MgCu2C3 (space group C2/m) by ML-PBEsol -> incompressibility 124 GPa
GaRh₂LaAs (space group P4/nmm) by ML-r²SCAN -> incompressibility 138 GPa
Lu₂Te₅O₁₃ (space group P1̄) by ML-r²SCAN+rVV10 -> incompressibility 54 GPa
V₆BiScLa₄O₂₄ (space group F222) by ML-r²SCAN -> incompressibility 120 GPa